Machine-learning estimates, not calculations

When ScNi2(110) (Fd-3m) deposited on MoO2(100) (P4_2/mnm) is calculated with surrogate r2SCAN+rVV10, the ideal work of separation (W_sep) is 2.76 J/m2.